Neither calculated nor measured, every value below is a machine-learned model's estimate of what the named method would find. Some random noise has been added.

The energy of segregation (dopant at the optimal interface site minus dopant in the semiconductor) obtained with surrogate r2SCAN for an extra nickel atom between lattice sites at an interface site in the Ca (fcc)/Si(110) stack (remark: an idealized interface) is -1.5 eV.
The surrogate HSE06 functional places the binding energy (positive = bound) for neutral pair from neutral constituents for Co on Si's site next to interstitial Pt in diamond cubic Si (Fd-3m) at 1.7 eV.
As for the chromium interstitial bound to the vacancy-centred Mg3V cluster in germanium, the neutral-interstitial binding energy with surrogate HSE06 comes out at 2.8 eV.
Property: E_bind (energy cost of separating the pair) for neutral defects; system: a Br(F)-S(F) pair in cubic calcium fluoride; surrogate HSE06 value: 0.5 eV.
For the Zr_i defect attached to a dopant-vacancy complex of composition BeV in diamond cubic Si (Fd-3m) (remark: all defects neutral), the surrogate HSE06 binding energy of the added interstitial is 4.10 eV.
